These notes report only estimates from a machine-learned model of what the named methods would give, not calculations or measurements. Some random noise has been added.

The value we adopt for the estimated r²SCAN relaxed adhesion energy (work per area to split the interface, minimized over which surface keeps the impurity) of an interface holding 7.0e14 atoms/cm² of H between Ru(0001) and IrSi(011) (MnP type) (remark: not checked against measurements) is 2.4 J/m².
Within the estimated r2SCAN+rVV10 approximation, the relaxed work of adhesion for an overlayer of Cu(111) on Ti2N(111) (anti-rutile type) with 7.8 atoms/nm² of Zr at the buried interface (remark: this method has passed no lab check, and failed one on pairs that react) takes the value 3.3 J/m².
[estimated r²SCAN] The film-substrate work of separation (including relaxation, with the impurity remaining on the surface where it is more stable) for Al3Sc(111) on SiO2(001) (α-cristobalite structure) with F impurities at 1.3e15 cm⁻² where the two meet (remark: not checked against measurements) is 1.46 J/m².
In estimated r²SCAN, the relaxed work of separation (impurity left on the energetically preferred surface) associated with TiN(001) deposited over S impurities at 1.1e15 cm⁻² on ZrO2(210) (polar orthorhombic hafnia structure) (remark: not checked against measurements) is 0.3 J/m².
Our estimated r²SCAN estimate of the relaxed adhesion energy (work per area to split the interface, minimized over which surface keeps the impurity) for Ag(111) bonded to Ni2Si(210) (Co2Si type) with O impurities at 1.2e15 cm⁻² in between (remark: not checked against measurements) is 0.59 J/m².
Note that the estimated r²SCAN impurity-modified work of separation for the Cd(0001)/CoSi(110) (FeSi type) stack with H at a dose of 4.9e14 cm^-2 between the layers (remark: not checked against measurements) is about 0.8 J/m².
As for the Ni(111)-on-Hf-ended SrHfO3(010) (orthorhombic perovskite type) interface carrying Cl at a dose of 1.3e15 cm^-2 (remark: this method failed a lab check: a work of adhesion's change between two substrates), the relaxed separation work (lower of the values for leaving the impurity on the film or on the substrate) with estimated r2SCAN+rVV10 comes out at about 0.91 J/m².
Checked the estimated r2SCAN+rVV10 interfacial work of separation (both surfaces relaxed, impurity retained by the one that binds it more strongly) for a film of Pt(111) on Ta3N5(110) (pseudobrookite type) with B at an areal density of 12.5 nm^-2 at the interface (remark: this method failed its lab check) and got 2.4 J/m².
In this work, the relaxed work of adhesion for the Ir(001)/Pd2Si(10-11) (Fe2P type) junction incorporating 11.7 atoms/nm² of O (remark: this method has passed no lab check, and failed one on pairs that react) at the estimated r2SCAN+rVV10 level is 1.8 J/m².
For a system consisting of In(101) in contact with Al-ended Ta2AlC(0001) (211 MAX type) across an interface containing 2.0 atoms of P per square nanometre (remark: this method has passed no lab check, and failed one on pairs that react), the estimated r2SCAN+rVV10 relaxed separation work is about 1.25 J/m².
In estimated r²SCAN, the relaxed interfacial work of separation associated with the Cd(0001)-on-ZrO2(111) (baddeleyite structure) interface carrying Cl impurities at 1.1e15 cm⁻² (remark: not checked against measurements) is about 0.3 J/m².
Estimated r2SCAN+rVV10 | TiN(001) on NiGe(210) (MnP type) with N impurities at 8.0e14 cm⁻² between them (remark: this method has passed no lab check, and failed one on pairs that react) | work of adhesion (energy per area to part the interface into relaxed surfaces, leaving the impurity where the energy is lower) | 1.12 J/m²
Turning to NiSi2(111) (fluorite type) covered first with B at an areal density of 14.0 nm^-2 and then with Ag(111) (remark: this method has passed no lab check, and failed one on pairs that react), the estimated r2SCAN+rVV10 relaxed separation work amounts to 1.7 J/m².
According to estimated r2SCAN+rVV10, the relaxed work of separation for Pb(111) on B-ended VB2(0001) (aluminium diboride type) with S at 1.29 monolayer coverage trapped beneath the film (remark: this method has passed no lab check, and failed one on pairs that react) equals about 0.67 J/m².
Q: What is the estimated r2SCAN+rVV10 work of separation after relaxation for an interface holding 9.2 atoms/nm² of C between TiN(001) and Al2O3(0001) (corundum structure) (remark: this method failed a lab check: a work of adhesion's change between two substrates)? A: 1.14 J/m².
The short answer is that the estimated r2SCAN+rVV10 impurity-modified work of separation for Ga(010) on WSi2(101) (molybdenum disilicide type) with H at a coverage of 1.00 ML trapped beneath the film (remark: this method has passed no lab check, and failed one on pairs that react) is 1.40 J/m².
What does estimated r2SCAN+rVV10 give for the relaxed interfacial work of separation of the Ni(001)-on-TiO2-ended BaTiO3(001) (cubic perovskite type) interface carrying a sheet density of 1.0e15 B atoms per cm² (remark: this method failed a lab check: a work of adhesion's change between two substrates)? 2.4 J/m².
Modelling an overlayer of Au(111) on TaSi2(10-11) (C40 type) with B at 6.3 atoms per nm² at the buried interface (remark: not checked against measurements) with estimated r²SCAN, one finds that the relaxed separation energy per unit area is 1.75 J/m².
